Estimates from a network trained on simulations.

Compound  Method  Free energy of segregation to grain boundaries [eV]
aluminum containing dissolved zinc at 750 kelvin  ML-DFT-r2SCAN  -0.2
Pt in Al at 900 K  ML-DFT-r2SCAN  -0.6
silver containing dissolved lead at 850 kelvin  ML-DFT-r2SCAN  -0.3
silver containing dissolved lead at 500 kelvin  ML-DFT-r2SCAN  -0.3
copper containing dissolved thallium at 400 kelvin  ML-DFT-r2SCAN  -0.8
silver containing dissolved mercury at 800 kelvin  ML-DFT-r2SCAN  -0.1
copper containing dissolved phosphorus at 750 kelvin  ML-DFT-r2SCAN  -0.8
tungsten containing dissolved vanadium at 500 kelvin  ML-DFT-r2SCAN  -0.2
ruthenium containing dissolved potassium at 650 kelvin  ML-DFT-r2SCAN  -1.7
platinum containing dissolved zirconium at 750 kelvin  ML-DFT-r2SCAN  -0.2
O in Rh at 600 K  ML-DFT-r2SCAN  -1.2
tantalum containing dissolved vanadium at 600 kelvin  ML-DFT-r2SCAN  -0.4
Hf in Al at 500 K  ML-DFT-r2SCAN  -0.3
Ru in Ir at 750 K  ML-DFT-r2SCAN  -0.1
molybdenum containing dissolved technetium at 500 kelvin  ML-DFT-r2SCAN  -0.4
molybdenum containing dissolved lanthanum at 600 kelvin  ML-DFT-r2SCAN  -2.2
copper containing dissolved sulfur at 750 kelvin  ML-DFT-r2SCAN  -0.9
Se in Ni at 500 K  ML-DFT-r2SCAN  -0.9
Y in Ru at 750 K  ML-DFT-r2SCAN  -1.1
copper containing dissolved bromine at 650 kelvin  ML-DFT-r2SCAN  -1.1
palladium containing dissolved sodium at 450 kelvin  ML-DFT-r2SCAN  -0.3
nickel containing dissolved iodine at 600 kelvin  ML-DFT-r2SCAN  -1.3
Sr in hcp Co at 600 K  ML-DFT-r2SCAN  -1.9
molybdenum containing dissolved beryllium at 650 kelvin  ML-DFT-r2SCAN  -1.4